formula & space group & theory & gravimetric heat capacity at constant volume (298 K) [kJ/(kg K)] \\
\hline
Dy$_3$Ag$_3$Sb$_4$ & I$\bar{4}$3d, No. 220 & ML-r2SCAN & 0.186 \\
AuCuHgGeSe$_4$ & I$\bar{4}$, No. 82 & ML-r²SCAN+rVV10 & 0.225 \\
Mg$_2$YMnS$_5$ & Cmc2$_1$, No. 36 & ML-r2SCAN & 0.575 \\
Ca$_3$Fe$_2$Ti$_3$O$_{12}$ & Ia$\bar{3}$d, No. 230 & ML-r²SCAN+U & 0.671 \\